{"formula": "Na3Sb(10-13)", "sg": "P63/mmc, #194", "case": "from the bulk band edges", "xc": "ML-r²SCAN", "E_vac − E_VBM [eV]": 2.98}
{"formula": "CdZrN2", "sg": "I-42d, #122", "case": "temperature: 300", "xc": "ML-r²SCAN", "κL (avg., isotopically pure, 300 K, r2SCAN-BTE) [W/m-K]": 20.1}
{"formula": "BiTaO4", "sg": "Cmc21", "case": "(110) surface, from the bulk band edges", "xc": "ML-HSE", "E_vac − E_VBM [eV]": 7.12}
{"formula": "manganese monosilicide on β-Ga2O3(001)", "xc": "ML-r²SCAN with HSE06 band edges", "remark": "this method failed a lab check", "Schottky barrier Φn [eV]": 0.44}
{"formula": "Sc5In2C2N", "sg": "R-3m, #166", "xc": "ML-r²SCAN", "predicted bandgap energy [eV]": 0.00}
{"formula": "Sr3BiSe2Br5(110)", "sg": "I4132, #214", "xc": "ML-r²SCAN+rVV10", "E_vac − E_VBM [eV]": 6.04}
{"formula": "Y3O3Se", "sg": "R-3, #148", "xc": "ML-HSE", "predicted bandgap energy [eV]": 1.04}
{"formula": "NiAl2Se4(111)", "sg": "P4122, #91", "case": "from the bulk band edges", "xc": "ML-r²SCAN+U", "E_vac − E_VBM [eV]": 5.89}
{"formula": "amorphous SiO2/HfO2 stack with an oxide layer whose cations are 75% technetium and 25% uranium", "xc": "ML-r²SCAN", "remark": "a learned potential made the glass; this method failed a lab check; the HfO2 is largely crystalline", "Vt shift [V]": -0.212}
{"formula": "interface of Ba0.5Sr0.5Zr0.5Ti0.5O3 with BiSc0.75Al0.25O3 (substrate: LaScO3(001))", "xc": "an ML model of a dielectric-dependent hybrid + SOC", "remark": "this method failed a lab check", "valence-band edge of the first layer above that of the second layer [eV]": -0.92}
{"formula": "Tl impurity in Cu at T = 450 K", "xc": "ML-r²SCAN", "Gibbs energy of GB segregation [eV]": -0.76}
{"formula": "titanium aluminide (101)/Mg-terminated cubic perovskite-type potassium magnesium fluoride (001) interface", "xc": "ML-r²SCAN+rVV10", "remark": "this method failed a lab check", "W_sep [J m-2]": 0.58}
{"formula": "Y8HfThAs5P5", "sg": "I4/m, #87", "xc": "ML-r²SCAN", "shear elastic modulus [GPa]": 63}
{"formula": "KCuHfS3", "sg": "Cmcm, #63", "xc": "ML-r²SCAN, quasi-harmonic to first order", "r²SCAN orientation-averaged coefficient of linear thermal expansion at 300 K [ppm/K]": 19.5}
{"formula": "Ca5Te3O14", "sg": "Cmce, #64", "xc": "ML-r²SCANh", "optical dielectric constant": 3.47}
{"formula": "C26H28N6O4Re2", "sg": "P-1, #2", "xc": "ML-r²SCAN+rVV10", "conduction-band effective mass [m0]": 9.1}